ML-r²SCAN+rVV10 gives amorphous Ga6Te39S55 (remark: a learned potential made the glass) an E-modulus of 17.6 GPa.
ML-r²SCAN+rVV10 with HSE06 band edges predicts that Ta(110) on Ga2O3(11−20) (corundum structure) has a Schottky barrier height for electrons of 0.28 eV.
ML-r2SCAN predicts that CrCu6GaMn4V6 (P4/mmm) has a G of 65 GPa.
ML-r2SCAN gives MnO4Pt3 (Pm-3n) a predicted bandgap energy of 0.00 eV.
ML-r²SCAN+rVV10, quasi-harmonic to first order gives HgIn3 (P6_3/mmc) a direction-averaged linear expansion coefficient αL(300 K) computed with the r2SCAN functional of 24.3 ppm/°C.
ML-r2SCAN predicts that cesium tetrahydroborate (P4_2/nmc) has an average electron effective mass of 0.74 mₑ.
ML-HSE06 predicts that amorphous Sr0.63Si0.3La0.07O0.798N0.358 (remark: a learned potential made the glass) has a predicted Eg including tail states of 2.99 eV.
ML-r2SCAN predicts that AuFeLa4 (C2/m) has a free-carrier plasma frequency of 2.54 eV.
ML-r2SCAN gives CoKNp2S4 (Cmcm) a predicted bandgap energy of 0.00 eV.
ML-HSE06 + spin-orbit coupling predicts that the ZnTe0.5S0.5/Al0.875Ga0.125As0.9375P0.0625 interface (substrate: InP(001)) (remark: this method failed a lab check) has a VBO (ZnS0.5Te0.5 − Al0.875Ga0.125As0.9375P0.0625) of -0.13 eV.
ML-r2SCAN gives a (110)-oriented surface of Mg5Zn2 (Ibam) a vacuum work function of 3.78 eV.
ML-r²SCAN+rVV10 gives the (001) surface of Mn3Ni3PtRhSe16 (Amm2) a vacuum work function of 5.49 eV.